Surrogate-model predictions

* diamond (C), Ge on C's site next to Pd on C's site: surrogate HSE06 (remark: shallow levels aren't counted) (0/-1) level measured from the valence band maximum 3.08 eV
* bixbyite In2O3, 1NN complex of Ga substituting for In with substitutional Mn on the In site: ML-HSE06 (remark: shallow levels aren't counted) energy of the +1/0 transition above the valence band top 1.52 eV
* diamond cubic Si (space group Fd-3m), Mn_i-O_i pair: ML-HSE06 (remark: shallow levels aren't counted) E(+2/+1) − E_VBM 0.2 eV
* beta-SiC, N_i-Na_i complex: ML-estimated HSE06 (remark: shallow levels aren't counted) thermodynamic +1/0 level above the valence band 1.03 eV